Properties predicted by machine learning for materials that may not exist.

We ran ML-r2SCAN+rVV10 on Sb(0001) [R-3m] deposited on LaCuOSe(102) [P4/nmm] (remark: this method failed a lab check) and found that its ideal work of separation is 0.5 J/m^2.

When melt-quenched amorphous 28.8Al2O3·48.5SiO2·22.7Ta2O5 is calculated with an ML model of a learned potential, the density ρ is 4.0 g/cc.

We ran ML-r2SCAN+rVV10 with HSE06 band edges on P4/nmm Ba2OTe(001) on Pm-3m Ca3BiN(110), fit 2 and found that its VBM of Ba2OTe relative to Ca3BiN is -2.7 eV.

When Mg10(VO4)6S in P-3 is calculated with ML-r2SCAN, the estimated band gap Eg is 2.6 eV.